In3Pt2Y2Zn (Cm, No. 8) | ML-r2SCAN meta-GGA | root mean square (RMS) electron velocity on the Fermi surface: 5.57 ×10⁵ m/s
Cu2Ge3In9 (Immm, No. 71) | ML-r2SCAN meta-GGA | root mean square (RMS) electron velocity on the Fermi surface: 8.4 ×10⁵ m/s